Estimated by a model fitted to DFT

When substitutional Mn on the Ti sublattice diffusing with a Ti vacancy in charge state -4 in TiO2 [I41/amd] (anatase) is calculated with estimated r2SCAN, the energy barrier for diffusion (excluding formation) is 2.37 eV.
When vacancy-mediated N_O (V_O partner) carrying total charge 0 in SiO2 [P3221] (α-quartz) is calculated with ML-estimated r2SCAN, the energy barrier for diffusion (excluding formation) is 4.48 eV.
When mobile interstitial Si [0] in bixbyite In2O3 is calculated with surrogate r2SCAN, the migration barrier is 1.47 eV.
We ran ML-estimated r2SCAN on the 0 state of Te on O moving with a neighbouring V_O in tetragonal ZrO2 and found that its rate-limiting migration barrier is 3.22 eV.
When interstitial Au [-1] in YF3 (orthorhombic) is calculated with estimated r2SCAN, the migration barrier is 0.93 eV.
We ran estimated r2SCAN on Sn substituting C and migrating via a C vacancy carrying total charge 0 in SiC (3C) and found that its rate-limiting migration barrier is 6.27 eV.
We ran ML-r2SCAN on ruthenium migration by the interstitial mechanism in AlN [P63mc] (wurtzite, charge 0) and found that its migration enthalpy is 1.44 eV.
We ran ML-estimated HSE06 on As(i) carrying total charge -1 in LaAlO3 [R-3c] (rhombohedral) and found that its migration enthalpy is 1.02 eV.
When Re interstitial, q = +3 in CdTe (zinc-blende) is calculated with ML-predicted HSE06, the energy barrier for diffusion (excluding formation) is 1.22 eV.
We ran surrogate r2SCAN on vacancy-mediated Si diffusion in ZnTe [F-43m] (zinc-blende, on Zn's site, paired with a vacancy of Zn, charge 0) and found that its rate-limiting migration barrier is 1.92 eV.
When O-site C with an adjacent O vacancy carrying total charge -2 in garnet Y3Al5O12 is calculated with ML-HSE06, the migration barrier is 3.49 eV.
When S migration by the interstitial mechanism in ZrSiO4 [I41/amd] (zircon-type, charge -2) is calculated with estimated r2SCAN, the long-range migration barrier is 0.43 eV.
When B_i in the +1 charge state in HfO2 [P21/c] (monoclinic) is calculated with ML-estimated HSE06, the diffusion barrier is 1.35 eV.
We ran estimated r2SCAN on H in interstitial configuration in NiSi2 [Fm-3m] (fluorite-type) and found that its long-range migration barrier is 0.45 eV.
When mobile interstitial Se [+4] in GeO2 (α-quartz) is calculated with ML-r2SCAN, the rate-limiting migration barrier is 1.35 eV.
We ran ML-predicted r2SCAN on Sn_i, q = +1 in SiGe, ordered as zinc blende (the real alloy is random) and found that its migration barrier is 1.42 eV.
We ran ML-estimated HSE06 on Se(i) with charge 0 in InP [F-43m] (zinc-blende) and found that its migration barrier is 1.01 eV.
We ran surrogate HSE06 on the Sb_Si–V_Si complex in the -2 charge state in silicon and found that its hopping barrier for long-range diffusion is 1.32 eV.
When Ta_Y with a neighbouring V_Y in the -1 charge state in YOF (rhombohedral) is calculated with ML-r2SCAN, the migration enthalpy is 3.41 eV.
We ran estimated r2SCAN on interstitial Mn atoms in charge state +3 in HfSiO4 (zircon-type) and found that its kinetic barrier to long-range diffusion is 0.64 eV.
We ran ML-predicted r2SCAN on Ti in interstitial configuration with charge +3 in InGaZnO4 [P2/m] (ordered crystalline) and found that its rate-limiting migration barrier is 1.37 eV.
We ran ML-r2SCAN on the +1 state of mobile interstitial La in AlAs [F-43m] (zinc-blende) and found that its migration barrier is 1.52 eV.
When the interstitial Hf atom carrying total charge +1 in ZnSe [F-43m] (zinc-blende) is calculated with ML-r2SCAN, the long-range migration barrier is 1.48 eV.
When In migration by the interstitial mechanism in BeO [P63mc] (wurtzite, charge +1) is calculated with ML-predicted HSE06, the hopping barrier for long-range diffusion is 1.01 eV.
We ran ML-predicted r2SCAN on the +1 state of Sb_i in rock-salt MgO and found that its migration barrier is 0.84 eV.
When the interstitial Ge atom, q = 0 in CaF2 [Fm-3m] (fluorite-type) is calculated with surrogate r2SCAN, the migration barrier is 0.9 eV.
When interstitial rhenium diffusion in Ge [Fd-3m] (diamond-cubic, charge +1) is calculated with ML-estimated HSE06, the migration energy is 1.1 eV.
When Te on interstitial sites, q = +2 in SnO [P4/nmm] (tetragonal) is calculated with surrogate HSE06, the migration barrier is 0.93 eV.
We ran estimated r2SCAN on Ag on interstitial sites carrying total charge 0 in α-Al2O3 and found that its migration barrier is 1.36 eV.
We ran ML-r2SCAN on the Ca_Mo–V_Mo complex in Mo (bcc) and found that its diffusion barrier is 1.61 eV.
When La_int, q = +3 in LiTaO3 (rhombohedral) is calculated with surrogate HSE06, the migration enthalpy is 2.55 eV.
We ran ML-r2SCAN on interstitially diffusing Hf carrying total charge 0 in zinc-blende BAs and found that its migration barrier is 2.63 eV.